an ML model of the study of a defect (r2SCAN, against HSE06's band edges) predicts that cobalt at an interstitial site (Coᵢ) in Zn₂SiO₄-IV (remark: further charges may be stable) has a defect formation energy E_f (EF at midgap, most favorable chemical potentials) of 1.23 eV.
ML-r2SCAN+rVV10 predicts that AgCo₂InSe₆ (P2₁) has a formation enthalpy of -0.32 eV per atom.
ML-r2SCAN meta-GGA predicts that the (111) surface of Ta4W3Re5 (Amm2) has a surface formation energy of 3.42 J/m2.
ML-r2SCAN meta-GGA predicts that In₂AlVO₆ (P6̄m2) has a shear modulus μ of 80 GPa.